formula	symmetry	theory	result
Ca2MgO4	#88	ML-r2SCAN+U	elastic stiffness C13 75 GPa
V2TaFeO6	#1	ML-r2SCAN+U shifted to the HSE06 gap	lowest photon energy with direct absorption coefficient α_dir ≥ 1 μm⁻¹ 2.38 eV
Al2Ca3N4	#52	ML-r2SCAN	mean sound speed 5.09 km/s
In2K3As3	#11	ML-HSE06	refractive index (RI) 2.70